Q: What does ML-r²SCAN+rVV10 with HSE06 band edges give for a Ta(111) contact to 1L-TiS3 (remark: this method failed a lab check)?
A: The electron barrier height is 0.01 eV.

Q: What does ML-r²SCAN+rVV10 with HSE06 band edges give for a Pb(100) contact to 1L-MoSSe (S side down) (remark: this method failed a lab check)?
A: The electron barrier height is 0.27 eV.

Q: What does ML-r²SCAN+rVV10 with HSE06 band edges give for an Al(100) contact to 1L-SnO (remark: this method failed a lab check)?
A: The electron barrier height is 1.65 eV.

Q: What does ML-r²SCAN+rVV10 with HSE06 band edges give for monolayer BiOBr on Tl(10-10) (remark: this method failed a lab check)?
A: The electron barrier height is -0.48 eV.

Q: What does ML-r²SCAN+rVV10 with HSE06 band edges give for a Cu(111) contact to 1L-PdS2 (remark: this method failed a lab check)?
A: The electron barrier height is 0.58 eV.

Q: What does ML-r²SCAN+rVV10 with HSE06 band edges give for monolayer GaTe on CoSi2(111) (remark: this method failed a lab check)?
A: The electron barrier height is 1.27 eV.

Task: estimate the ML-r²SCAN+rVV10 with HSE06 band edges result for a NbC(100) contact to 1L-PtSe2 (remark: this method failed a lab check).
Answer: electron barrier height 0.55 eV

Q: What does ML-r²SCAN+rVV10 with HSE06 band edges give for monolayer SnO on W(100) (remark: this method failed a lab check)?
A: The electron barrier height is 2.01 eV.

Q: What does ML-r²SCAN+rVV10 with HSE06 band edges give for a Pd(111) contact to 1L-PbI2 (remark: this method failed a lab check)?
A: The electron barrier height is 0.66 eV.

Q: What does ML-r²SCAN+rVV10 with HSE06 band edges give for a NiSi2(110) contact to 1L-MoS2 (remark: this method failed a lab check)?
A: The electron barrier height is 0.73 eV.

Q: What does ML-r²SCAN+rVV10 with HSE06 band edges give for a Sc(10-10) contact to 1L-phosphorene (remark: this method failed a lab check)?
A: The electron barrier height is 1.03 eV.

Task: estimate the ML-r²SCAN+rVV10 with HSE06 band edges result for a Sn(100) contact to 1L-ZrS3 (remark: this method failed a lab check).
Answer: electron barrier height 0.11 eV